Crystal & Space group & Case & Theory & Remark & Result \\
\hline
CeW2Sn2N & P4/mmm & - & ML-DFT (PBEsol) & - & bulk modulus K 155 GPa \\
Ag2PdCl2F2 & Cmce & - & ML-r2SCAN meta-GGA & - & bulk modulus K 42 GPa \\
glassy Si0.64B0.25Sr0.11O0.56N0.8 & - & - & ML-r²SCAN with HSE06's shift & a learned potential made the glass; this method failed a lab check & estimated Tauc gap energy E_T 4.8 eV \\
Ca3V2O8(11-2) [C2/m]/GeS(100) [Pnma] stack & - & - & ML-r²SCAN+rVV10 & this method failed a lab check & interface separation energy 0.4 J/m^2 \\
TiCu2Co (010) surface & P-1 & - & ML-r2SCAN meta-GGA & - & electron work function 4.5 eV \\
CaZn2SiAg2 & Pnma & - & ML-r2SCAN meta-GGA & - & shear modulus of elasticity 31 GPa \\
NbFe4Tc3P5 & R-3m & - & ML-HSE06 hybrid DFT & - & estimated bandgap 0.0 eV \\
NbRhV (001) surface & Pnma & - & ML-r2SCAN meta-GGA & - & electron work function 4.2 eV \\
CaTe & Fm-3m & Sn dopant on a Te site (Sn_Te), in the growth regime where the defect forms most readily & ML-r²SCAN+rVV10 with HSE06 band edges & further charges may be stable & formation energy with the Fermi level at midgap 1.9 eV \\
In2GaF5 & C2/c & Mg dopant on a Ga site (Mg_Ga), in the growth regime where the defect forms most readily & ML-r²SCAN+rVV10 with HSE06 band edges & further charges may be stable & formation energy with the Fermi level at midgap 0.4 eV \\
glassy Al2O3–HfO2–Y2O3–La2O3 (23.8 mol% Al2O3, 46.2 mol% HfO2, 14.6 mol% Y2O3, 15.4 mol% La2O3) & - & - & ML-r²SCAN+rVV10 & a learned potential made the glass & ρ 6.3 g/cm^3 \\
ordered Mg1.5Cd0.5H2SeO6 & P4/mmm & - & ML-r²SCAN+rVV10 & - & estimated bandgap 3.8 eV \\